Estimates, from a fitted model

We note that Cs1.84Rb0.16Mo has an ML-estimated mean atomic volume of 53.8 Å³.
We note that Ag3Eu5 has an ML-estimated mean atomic volume of 33.4 Å³.
We note that LaCu0.98Co0.02TeO has an ML-estimated mean atomic volume of 20.4 Å³.
We note that Li3CaBe has an ML-estimated mean atomic volume of 21.9 Å³.
We note that BiSr2AsSe6 has an ML-estimated mean atomic volume of 27.6 Å³.
We note that Al4Si4SnP2H2O18 has an ML-estimated mean atomic volume of 12.46 Å³.
We note that Ca3SiBr2O4 has an ML-estimated mean atomic volume of 17.54 Å³.
We note that DyS6O12 has an ML-estimated mean atomic volume of 18.07 Å³.
We note that CsGdSe2 has an ML-estimated mean atomic volume of 32.9 Å³.
We note that AgNC4O8 has an ML-estimated mean atomic volume of 12.61 Å³.
We note that Tb2H6SO2 has an ML-estimated mean atomic volume of 12.66 Å³.
We note that HfW6Cl16 has an ML-estimated mean atomic volume of 29.0 Å³.